Surrogate-model predictions

Zr (10-10)/ScGe (111) interface | ML-r2SCAN+rVV10 | work per unit area to separate the interface into two free surfaces 2.92 J/m^2
Cr3C (001)/Hf (10-10) interface | ML-r2SCAN+rVV10 | work per unit area to separate the interface into two free surfaces 5.81 J/m^2
I41/amd Sn(100) on I41/amd ThCl4(101) | ML-r2SCAN+rVV10 (remark: this method failed a lab check: work of separation) | work per unit area to separate the interface into two free surfaces 0.22 J/m^2
BaNb4O6 (001)/LaB6 (111) interface | ML-r2SCAN+rVV10 | work per unit area to separate the interface into two free surfaces 0.99 J/m^2